Task: estimate the ML-r²SCAN result for an Y3Hf electrode on a-ZrO2 (remark: a learned potential made the glass).
Answer: work of separation W_sep without relaxation 4.64 J/m^2

Q: What does ML-r2SCAN+rVV10 with HSE06 band edges give for Fm-3m SnTe(110) on Fddd Sc2S3(001)?
A: The valence-band edge of SnTe above that of Sc2S3 is 1.57 eV.

Task: estimate the ML-r2SCAN with HSE06 band edges result for a nitrogen interstitial (N_i) in BaPa2N4 [Fd-3m] (remark: further charges may be stable).
Answer: (0/-) thermodynamic transition level above the valence band edge 1.27 eV

Q: What does ML-r²SCAN give for Al2ErO [P4/nmm]?
A: The electrical resistivity at 300 K is 21.1 μΩ cm.